{"compound": "amorphous SiO2/HfO2 with an oxide layer of 75% Sn and 25% Be", "method": "ML-r2SCAN", "remark": "a learned potential made the glass; this method failed a lab check; the HfO2 is largely crystalline", "ΔVth [V]": 0.00}
{"compound": "a-SiO2/a-HfO2 interface with Pr–Po oxide interlayer (cation ratio 50:50, total cation dose 10.9×10¹⁴ cm⁻²)", "method": "ML-r2SCAN", "remark": "a learned potential made the glass; this method failed a lab check; the HfO2 is largely crystalline", "ΔVth [V]": -0.78}